Values estimated by a neural network for materials that may not exist

1. Gd2H2SeO in C2/c, at 300 K: ML-DFT (r2SCAN) κ$_L$ (isotopically pure) 8.6 W m⁻¹ K⁻¹